Fm-3m NbN(100) on P-6m2 InSe(0001)
functional: ML-r2SCAN+rVV10 with HSE06 band edges
remark: this method failed a lab check
electron barrier height: -0.20 eV

Au(111) [Fm-3m] contact to BaBr2(001) [Pnma]
functional: ML-r2SCAN+rVV10 with HSE06 band edges
remark: this method failed a lab check
electron barrier height: 2.90 eV

HfIr3(111) [Pm-3m] contact to LaP(100) [Fm-3m]
functional: ML-r2SCAN+rVV10 with HSE06 band edges
remark: this method failed a lab check
electron barrier height: -0.44 eV

YAg(110) [Pm-3m] contact to NiSi3P4(100) [I-42m]
functional: ML-r2SCAN+rVV10 with HSE06 band edges
remark: this method failed a lab check
electron barrier height: 0.44 eV

Fm-3m Ag(110) on P212121 KAs(001)
functional: ML-r2SCAN+rVV10 with HSE06 band edges
remark: this method failed a lab check
electron barrier height: 0.78 eV

Mo3Te4(01-12) [R-3] contact to NaLuS2(0001) [R-3m], fit 2
functional: ML-r2SCAN+rVV10 with HSE06 band edges
remark: this method failed a lab check
electron barrier height: 2.84 eV

Pd(110) [Fm-3m] contact to Si(111) [Fd-3m]
functional: ML-r2SCAN+rVV10 with HSE06 band edges
remark: this method failed a lab check
electron barrier height: 0.62 eV

Ag(100) [Fm-3m] contact to WS2(0001) [P63/mmc]
functional: ML-r2SCAN+rVV10 with HSE06 band edges
remark: this method failed a lab check
electron barrier height: 0.44 eV

TaAs2(20-1) [C2/m] contact to Y2O3(110) [Ia-3]
functional: ML-r2SCAN+rVV10 with HSE06 band edges
remark: this method failed a lab check
electron barrier height: 2.44 eV

ZrNi3(10-11) [P63/mmc] contact to Sc2S3(001) [Fddd]
functional: ML-r2SCAN+rVV10 with HSE06 band edges
remark: this method failed a lab check
electron barrier height: 0.22 eV

Ag(100) [Fm-3m] contact to MgSb2O6(100) [P42/mnm]
functional: ML-r2SCAN+rVV10 with HSE06 band edges
remark: this method failed a lab check
electron barrier height: 0.07 eV

LiPb(11-20) [R-3m] contact to BAs(111)B [F-43m], fit 2
functional: ML-r2SCAN+rVV10 with HSE06 band edges
remark: this method failed a lab check
electron barrier height: 1.49 eV

ZrRu(110) [Pm-3m] contact to CaIn2P2(0001) [P63/mmc]
functional: ML-r2SCAN+rVV10 with HSE06 band edges
remark: this method failed a lab check
electron barrier height: 1.10 eV

B13C2(01-15) [R-3m] contact to GaS(0001) [P63/mmc]
functional: ML-r2SCAN+rVV10 with HSE06 band edges
remark: this method failed a lab check
electron barrier height: 0.89 eV

BaAg5(0001) [P6/mmm] contact to TeO3(10-11) [R-3c]
functional: ML-r2SCAN+rVV10 with HSE06 band edges
remark: this method failed a lab check
electron barrier height: -0.29 eV

Pt(111) [Fm-3m] contact to CuGaS2(110) [I-42d]
functional: ML-r2SCAN+rVV10 with HSE06 band edges
remark: this method failed a lab check
electron barrier height: 1.01 eV

SrTl(100) [Pm-3m] contact to ZnSiN2(120) [Pna21]
functional: ML-r2SCAN+rVV10 with HSE06 band edges
remark: this method failed a lab check
electron barrier height: 2.50 eV

Fd-3m TiW(110) [bcc (110)] on C2/m Al2O3(100)
functional: ML-r2SCAN+rVV10 with HSE06 band edges
remark: this method failed a lab check
electron barrier height: 1.79 eV

Fm-3m LaTe(100) on R-3c Ga2O3(0001)
functional: ML-r2SCAN+rVV10 with HSE06 band edges
remark: this method failed a lab check
electron barrier height: 0.27 eV

Nb4O5(101) [P42/nmc] contact to ZnSnAs2(110) [I-42d]
functional: ML-r2SCAN+rVV10 with HSE06 band edges
remark: this method failed a lab check
electron barrier height: 0.13 eV

LaZn(100) [Pm-3m] contact to ZrO2(101) [P42/nmc]
functional: ML-r2SCAN+rVV10 with HSE06 band edges
remark: this method failed a lab check
electron barrier height: 0.93 eV

LaRh2(110) [Fd-3m] contact to CaO(100) [Fm-3m], fit 2
functional: ML-r2SCAN+rVV10 with HSE06 band edges
remark: this method failed a lab check
electron barrier height: 1.86 eV

P21/m HfTe3(001) on Fm-3m LiCl(100)
functional: ML-r2SCAN+rVV10 with HSE06 band edges
remark: this method failed a lab check
electron barrier height: 4.79 eV

P4/mmm NbRu(101) on F-43m GaP(100)
functional: ML-r2SCAN+rVV10 with HSE06 band edges
remark: this method failed a lab check
electron barrier height: 1.45 eV